Neural-network predictions for known or invented materials

formula; space group; method; result
Sc4AuPSe2; P2/m; ML-r²SCAN; ħω_p 2.92 eV
FeCo2Pt2; P1; ML-r²SCAN; ħω_p 4.87 eV
AuMg6Ga12 intermetallic; R-3; ML-r²SCAN; ħω_p 5.09 eV
La2MgS3 (lanthanum magnesium sulfide); P-3m1; ML-r²SCAN; ħω_p 2.86 eV
CrMn2B6 (chromium manganese boride); Immm; ML-r²SCAN; ħω_p 2.36 eV
Ca4SiN; Cmcm; ML-r2SCAN+rVV10; ħω_p 1.81 eV
Cu5S3; R-3m; ML-r²SCAN; ħω_p 2.51 eV
Ca2YAl13Pd7Pt2; P1; ML-r²SCAN; ħω_p 3.94 eV
FeRu5Ga6 intermetallic; Immm; ML-r²SCAN; ħω_p 3.72 eV
Ba3Zr4U2Pt9; Cmc21; ML-r²SCAN; ħω_p 1.78 eV
V2RuSi6 (vanadium ruthenium silicide); P-6m2; ML-r²SCAN; ħω_p 2.39 eV
Ga2Rh3Nb intermetallic; R-3m; ML-r²SCAN; ħω_p 4.57 eV
Y12Ga6P4PdPt3; P3m1; ML-r²SCAN; ħω_p 1.99 eV
La3Pt2Ag2Ge4 (lanthanum platinum silver germanide); Immm; ML-r²SCAN; ħω_p 3.20 eV
Zr4SnZn3 intermetallic; P4/mmm; ML-r²SCAN; ħω_p 2.87 eV
YMgZn4 intermetallic; Pmma; ML-r²SCAN; ħω_p 4.18 eV
Sr2ScZn3Ni3Pt; P2/m; ML-r²SCAN; ħω_p 3.63 eV
La2Ni3RuSi4; P-4m2; ML-r²SCAN; ħω_p 3.61 eV
Ba3ZnH4 (barium zinc hydride); Pmmn; ML-r²SCAN; ħω_p 1.68 eV
CaRu2Si2; P-3; ML-r²SCAN; ħω_p 1.97 eV
Mo26Sb (molybdenum antimonide); Im-3m; ML-r²SCAN; ħω_p 5.43 eV
La3Al3B4Ru8; P4/mmm; ML-r²SCAN; ħω_p 3.23 eV
CrZr2Rh intermetallic; Ama2; ML-r²SCAN; ħω_p 2.56 eV
Ir4Si3Ga; Pm; ML-r²SCAN; ħω_p 4.33 eV
CaLa2RuC4 (calcium lanthanum ruthenium carbide); C2/m; ML-r²SCAN; ħω_p 2.69 eV
ZrMoFe intermetallic; Amm2; ML-r²SCAN; ħω_p 2.21 eV
Sc8CoZn3 intermetallic; P63mc; ML-r²SCAN; ħω_p 1.13 eV
VAsIr6; P4/mmm; ML-r²SCAN; ħω_p 4.66 eV
YScCu2Ge2 (yttrium scandium copper germanide); Pm; ML-r²SCAN; ħω_p 1.43 eV
La2YNi4Ge4 (lanthanum yttrium nickel germanide); C2/c; ML-r²SCAN; r2SCAN plasma frequency 2.76 eV
VPt9Ga2 intermetallic; P4/mmm; ML-r²SCAN; ħω_p 3.28 eV
Au2Ga intermetallic; Cmc21; ML-r²SCAN; ħω_p 5.12 eV